1. Ag(111) coating on B-terminated CuAl2-structured Ta₂B(001): ML-r2SCAN+rVV10 (remark: this method failed a lab check) interface separation energy 2.6 J m-2
2. Sr₃Ni₂O₆(112̄0) slab [R3̄c, No. 167], from the bulk band edges: ML-r2SCAN+U ionization potential (IP) 3.4 eV
3. Ni(001) coating on W5Si3-structured Mo₅Si₃(101): ML-r2SCAN+rVV10 (remark: this method failed a lab check) interface separation energy 4.6 J m-2
4. Bi2O2Se [P-3m1], (10-13) surface, from the bulk band edges: ML-HSE ionization potential (IP) 5.3 eV
5. LaYSn12 [P4/mmm]: ML-r²SCAN intraband plasma frequency 6.1 eV
6. film of V₃N on a-HfO₂: ML-r²SCAN (remark: a learned potential made the glass) work per unit area to separate the interface without relaxation 3.0 J m-2
7. a-Al₀.₄₃Si₀.₃₇Y₀.₂OxNy (N/(N+O) = 0.29): ML-r²SCAN (remark: a learned potential made the glass) energy of formation per atom -2.6 eV atom⁻¹
8. a-As₁₃Sb₂₇Se₆₀: ML-r2SCAN+D3 (remark: a learned potential made the glass) energy of formation per atom -0.1 eV atom⁻¹
9. Pd₃SnP₇ [P2₁/m, No. 11]: ML-r²SCAN (remark: without LO-TO splitting) ω_max(Γ) 468 cm⁻¹
10. Sr₂Pd₄AlSn₃(001) slab [P4̄m2, No. 115]: ML-RPBE ΔE_ads(OH) at the RPBE level -1.3 eV
11. Ca2RuPtC [R3m]: ML-r²SCAN predicted E_gap 0.0 eV
12. a-Ge₄₁P₂₆S₃₃: ML-r2SCAN with HSE06's shift (remark: a learned potential made the glass; this method failed a lab check) predicted optical band gap Eg from the Tauc plot 0.8 eV